Estimated by a model fitted to DFT

crystal; method; remark; work of separation [J/m^2]
hexagonal Dy(0001)/C15 YRh2(110) junction; ML-r2SCAN+rVV10; -; 3.56
hexagonal Ru(0001)/tetragonal AgGaSe2(110) junction; ML-r2SCAN+rVV10; this method failed a lab check: work of separation; 1.99
R-3m RbNdSe2(10-14) on P-3m1 CaCd2Sb2(10-11); ML-r2SCAN+rVV10; -; 0.51
α-Ti3SiC2(0001)/rhombohedral Ba3Nb2O8(0001) junction; ML-r2SCAN+rVV10; this method failed a lab check: work of separation; 0.42
cubic ZrRu(110)/tetragonal CuBSe2(101) junction; ML-r2SCAN+rVV10; this method failed a lab check: work of separation; 2.36
InSe(0001) [P-6m2]/fluorite-type HgF2(111) junction; ML-r2SCAN+rVV10; -; 0.5
rock-salt ErAs(100)/hexagonal InGaO3(11-20) junction; ML-r2SCAN+rVV10; this method failed a lab check: work of separation; 1.98
P4132 Nb3Al2C(100) on Cmc21 Si2N2O(110); ML-r2SCAN+rVV10; this method failed a lab check: work of separation; 2.75
tetragonal Zr2Ni(211)/rhombohedral KNdTe2(10-14) junction; ML-r2SCAN+rVV10; this method failed a lab check: work of separation; 1.43
monoclinic HfSe3(001)/tetragonal SmSF(001) junction; ML-r2SCAN+rVV10; -; 0.29
B20 PdGa(100)/cubic antiperovskite Ca3PN(100) junction; ML-r2SCAN+rVV10; this method failed a lab check: work of separation; 1.63
cubic Sc4C3(110)/pyrochlore Lu2Sn2O7(110) junction; ML-r2SCAN+rVV10; -; 2.98
Fm-3m LaMg3(100) on P63/mmc Be(0001); ML-r2SCAN+rVV10; -; 2.11
CrB-type TaB(010)/trigonal PtSe2(0001) junction; ML-r2SCAN+rVV10; -; 2.87
Fd-3m Ag2MoO4(111) on P-3m1 MgAl2C2(0001); ML-r2SCAN+rVV10; -; 1.31
La(111)/Sc-terminated aluminium diboride-type ScB2(11−21) stack; ML-r2SCAN+rVV10; this method has passed no lab check, and failed one on pairs that react; 2.02
hexagonal Sc5Ge3(10-10)/antiperovskite Ti3AlN(110) junction; ML-r2SCAN+rVV10; -; 3.43
C2/m TaAs2(10-1) on I41md NbAs(001); ML-r2SCAN+rVV10; -; 3.31
orthorhombic Cu3Sn(001)/cubic Ca(100) junction; ML-r2SCAN+rVV10; -; 1.74
trigonal Ta2C(0001)/fcc Ag(100) junction; ML-r2SCAN+rVV10; -; 3.3
rhombohedral LaCuO3(11-20)/tetragonal MnAl(001) junction; ML-r2SCAN+rVV10; -; 4.28
F-43m ZnS(110) on Pna21 MgSiN2(010); ML-r2SCAN+rVV10; -; 0.99
hexagonal Ti(0001)/cubic TbHg(100) junction; ML-r2SCAN+rVV10; -; 3.11
orthorhombic ZrSi(001)/β-Ta2N(10-10) junction; ML-r2SCAN+rVV10; -; 3.46